Estimated by a model fitted to DFT

{"formula": "ZrHfO4", "sg": "Pc, monoclinic", "case": "Sr at the Hf position adjacent to the Na interstitial, ordered alloy structure", "xc": "estimated HSE06 hybrid DFT", "binding energy (positive if they attract) (Fermi level at the host's own trapped hole's level) [eV]": -0.11}
{"formula": "tetragonal TiSrO3", "case": "Cl at the O position adjacent to K at the Sr position", "xc": "ML-predicted HSE06 hybrid DFT", "binding energy (positive if they attract) (between neutral defects) [eV]": 3}